{"compound": "SrPdGaP2", "space_group": "I-4m2", "method": "ML-r²SCAN", "Debye temperature [K]": 297}
{"compound": "Cs3Cr2Br9", "space_group": "Cmc21, No. 36", "method": "ML-r2SCAN+U+rVV10", "zero-point vibrational energy (ZPVE) [meV per atom]": 21}
{"compound": "Na2PtI4Br2", "space_group": "I4/mmm, No. 139", "method": "ML-HSE06", "estimated minimum direct band gap with spin-orbit coupling [eV]": 1.1}
{"compound": "Ge2MnTeO6", "space_group": "R3, No. 146", "method": "ML-r2SCAN+U", "F_vib(1000 K) [meV per atom]": -224}
{"compound": "Pr3SbSe3", "space_group": "C2, No. 5", "method": "ML-r2SCAN shifted to the HSE06 gap+SOC", "RI at 589 nm (along c)": 3.5}
{"compound": "Gd3AlO6", "space_group": "P2/m", "method": "ML-r²SCAN", "second-order elastic constant C13 [GPa]": 97}
{"compound": "Mn4P2IF", "space_group": "R-3m, No. 166", "method": "ML-r2SCAN+rVV10", "cohesion energy calculated with SO coupling [eV/atom]": 3.8}
{"compound": "Sr2Ca2Bi2Se", "space_group": "I4/mmm, No. 139", "system": "Mg on the Sr site, at the chemical potential limit most favorable to the defect", "method": "ML-r2SCAN with HSE06 band edges", "remark": "further charges may be stable", "energy of formation for net charge +1 with the electron chemical potential at the VBM [eV]": 1.1}
{"compound": "VSCl3", "space_group": "P21/c, No. 14", "method": "ML-r2SCAN+U and HSE06", "ε_ionic": 1.7}
{"compound": "Zn4RhGa12", "space_group": "Im-3m, No. 229", "method": "ML-r²SCAN", "cohesive energy [eV/atom]": 2.7}
{"compound": "C10H4O2S4", "space_group": "P-1, No. 2", "method": "ML-r2SCAN+rVV10", "energy offset between the first and second valence bands [eV]": 0.26}
{"compound": "CsLuSiS4", "space_group": "P212121, No. 19", "method": "ML-r2SCAN+rVV10 shifted to the HSE06 gap", "real part of the complex refractive index at 589 nm": 2.2}